Within ML-r2SCAN+U, MnWO3 in P63cm is found to have an average linear thermal expansivity at T = 300 K of 5.9 ppm/°C.

Within ML-r2SCAN+rVV10, the (110) surface of Tl2HfO3 in Cmcm is found to have a VBM depth below vacuum of 5.22 eV.

Within ML-r2SCAN+rVV10, zirconium diiodide in R-3m is found to have a hole mass of 1.09 mₑ.

Within an ML model of a dielectric-dependent hybrid with spin–orbit coupling, the β-AlGaO3/β-AlIn0.25Ga0.75O3 interface grown on β-Al0.25Ga1.75O3(001) (remark: this method failed a lab check) is found to have a conduction band offset ΔEc (positive if lower in β-AlGaO3) of -0.39 eV.

RbLuS2 (0001) [R-3m]/Hf (0001) [P63/mmc], coincidence cell 2 was studied in ML-r2SCAN+rVV10 (remark: this method failed a lab check), where its work of separation W_sep equals 0.32 J m-2.

Within ML-r2SCAN+rVV10 with HSE06 band edges, the ZrSiSe (001) [P4/nmm]/CdS (0001)A [P63mc] interface (remark: this method failed a lab check) is found to have an electron injection barrier of 0.79 eV.

Within ML-hybrid DFT (HSE06), LaScTeSeS in P-1 is found to have an estimated band gap Eg of 1.54 eV.

the Pt3Sn (111)–Ta2O5 (100) interface was studied in ML-r2SCAN+rVV10 (remark: this method failed a lab check), where its work of separation W_sep equals 0.83 J m-2.

Within ML-r2SCAN with HSE06's shift, melt-quenched amorphous Hf-La-O-N (cation ratio Hf:La = 57:43, N/(N+O) = 0.22) (remark: a learned potential made the glass; this method failed a lab check) is found to have an estimated optical band gap (Tauc) of 3.73 eV.

Within ML-r2SCAN+rVV10, the (001) surface of RbAc2AlS5 in I4/mcm is found to have a specific surface energy of 0.66 J m-2.

amorphous Al64Si27Te9 oxynitride with 50% N was studied in ML-r2SCAN+rVV10 (remark: a learned potential made the glass), where its Young's modulus equals 176 GPa.

Within ML-DFT (r2SCAN), GeYTe3 in R3m is found to have a ρ(300 K) of 72 μΩ cm.